Estimates only: a machine-learned model predicted what each named method would give, and no value below is a calculation or measurement. Some random noise has been added.

According to estimated r2SCAN, the interfacial segregation energy (energy at the preferred interface site, taking the semiconductor interior as zero) for interstitial vanadium at the buried interface of Pt3In (relaxed from COD 9009698)-covered Si(001) (remark: an idealized interface) equals -2.1 eV.
Method: estimated r2SCAN; property: minimum segregation energy (interface minus semiconductor interior, at the most favourable site); structure: a substitutional Se atom sitting between the In (body-centred tetragonal) film and the Si(111) surface (remark: an idealized interface); value: about -1.7 eV.
Going by estimated r2SCAN, the interface segregation energy for one Zr atom in an interstitial position at the ZrVSi (relaxed from COD 9008332)/Si(110) interface (remark: an idealized interface) should be -2.1 eV.
For N on the Ge sublattice located at the Ge(111)/PtGa2 boundary (remark: an idealized interface), estimated r2SCAN gives the segregation energy per atom (most stable interface position minus a position inside the semiconductor) as -0.38 eV.
The estimated r2SCAN segregation energy per atom (most stable interface position minus a position inside the semiconductor) for a single In atom replacing Si at the junction of V3B2 and Si(111) (remark: an idealized interface) is -1.25 eV.
Our estimated r2SCAN estimate of the segregation energy (negative when the best interface site is more stable than a site inside the semiconductor) for one Nb atom in an interstitial position at the interface that SiGe3(001) forms with amorphous ZrO1.71N0.19 (remark: an idealized interface; a learned potential made the glass) is -3.4 eV.
Estimated r2SCAN interface segregation energy for substitutional N at the interface of V (bcc) on Si(110) (remark: an idealized interface): about -3.15 eV.
Next is the amorphous Si0.9Ge0.1O2/Si(001) interface with Sb on the Si sublattice (remark: an idealized interface; a learned potential made the glass), where estimated r2SCAN puts the segregation energy (dopant energy at the best interface site minus that inside the semiconductor) at about -0.4 eV.
This section concerns Mg occupying one Ge site at the Ge(001) face beneath a layer of Cu (fcc) (remark: an idealized interface), whose minimum segregation energy (interface minus semiconductor interior, at the most favourable site) in estimated r2SCAN is about -1.6 eV.
With the estimated r2SCAN functional, the segregation energy (minimum dopant energy over interface sites minus its energy within the semiconductor) for VPt2 on Si(110) with interstitial Na at the interface (remark: an idealized interface) works out to -2.2 eV.
Estimated r2SCAN | one In atom in place of a host Ge atom at an interface site in the Ni3Si/Ge(110) stack (remark: an idealized interface) | best-site segregation energy | about -1.2 eV
As for the Sb-on-Si substitution sitting between the Pt2Si film and the SiGe(001) surface (remark: an idealized interface), the segregation energy per dopant atom with estimated r2SCAN comes out at 0.1 eV.
We report the estimated r2SCAN interface segregation energy for the ScAl3 (Cu3Au type)/Si(110) interface with B occupying one Si site (remark: an idealized interface) as -1.11 eV.
For Cl at an interstitial site at the buried interface of TaPd3 (relaxed from COD 1523443)-covered Ge(001) (remark: an idealized interface), the best-site segregation energy expected from estimated r2SCAN is about -2.6 eV.
We report the estimated r2SCAN segregation energy per atom (most stable interface position minus a position inside the semiconductor) for the YGe/Si(001) heterointerface hosting a substitutional Mg atom (remark: an idealized interface) as about -2.4 eV.
This section concerns the Ru (hcp)/Si(111) interface with the Pt_i defect (remark: an idealized interface), whose segregation energy (negative when the best interface site is more stable than a site inside the semiconductor) in estimated r2SCAN is -1.5 eV.
For the bulk-to-interface segregation energy for the Al_Si substitutional defect at the boundary between Si(001) and a film of TiPdGe (remark: an idealized interface), the estimated r2SCAN value is about -1.7 eV.
The estimated r2SCAN solute segregation energy (energy with the dopant at its preferred interface site less that with it in the semiconductor) for a substitutional In atom at the boundary between Si(111) and a film of CuAl (remark: an idealized interface) is -1.64 eV.
